Neural-network predictions for possibly hypothetical materials (not simulated directly).

[ML-r2SCAN+rVV10] Co(0001) on RhSi(110) (FeSi structure) (remark: this method failed a lab check): interfacial work of separation = 3.5 J m-2
[ML-r2SCAN+rVV10] anti-CdI2-structured Nb₂C(0001) with a Hf(0001) overlayer (remark: this method failed a lab check): interfacial work of separation = 4.5 J m-2